Estimates, from a fitted model

For each compound: ML-estimated linear thermal expansion coefficient [10⁻⁶/K]; ML-estimated Debye temperature θ_D [kelvins]
Ca5P12Ag19: 18.2 237
Hg2SbHO5: 12.1 223
La5B4C5: 7.7 381
thallium hydride (TlH): 32.8 107
intermetallic Ir0.82Re0.18: 5.8 424
YCO3F: 10.9 488
LaCr0.9Mg0.1O3: 8.8 525
NHfGaC: 6.5 495
barium strontium arsenide (BaSr2As2): 15.3 204
Bi0.4Sb0.6: 12.3 163
scandium thiophosphate: 12.7 277
Sr5Zn2(BO3)4F2: 11.4 394
chromium cadmium selenide (CrCd2Se5): 11.6 180
SeSn4 [Aea2]: 18.0 183
tantalum titanium aluminum carbide (Ta0.36Ti2.64AlC2) [P63/mmc, hexagonal]: 8.6 675
In4GeSe7S: 10.6 189